Rough figures, taken from calculations and perturbed at random

compound	case	theory	energy of the +2/+1 transition above the valence band top [eV]
β-Ga2O3	N at an O site	approximate HSE06	1.29